Within ML-LAK, HgZn2Si3As6 [I212121] is found to have a formation energy from the elements of -0.18 eV/atom.
Within ML-r2SCAN with HSE06 band edges, IrGe/GaN(10-10) (remark: this method failed a lab check) is found to have a Φ_Bn of 1.06 eV.
Within ML-r2SCAN+rVV10, amorphous Si38Al36B17P9 oxide (remark: a learned potential made the glass) is found to have a formation energy E_f of -2.90 eV/atom.
Within ML-hybrid DFT (HSE06), ThNCl [R-3c, #167] is found to have an electronic part of the relative permittivity (ε_el) of 4.91.
Within ML-DFT (r2SCAN), F-doped Ti at 850 K is found to have a free energy change per solute atom on segregation from the bulk to grain boundaries of -0.15 eV.
the silver iridium nitride AgIr7N16 [P3m1, #156] was studied in ML-DFT (r2SCAN), where its elastic shear modulus equals 160 GPa.
Within ML-r2SCAN+U, the magnesium strontium fluoride MgSrF4 [P2/c, #13] is found to have an elastic shear modulus of 35.1 GPa.
beta-Be(OH)2 (300 K) was studied in ML-DFT (r2SCAN), where its lattice thermal conductivity κ_pure of isotopically pure material equals 14.3 W m⁻¹ K⁻¹.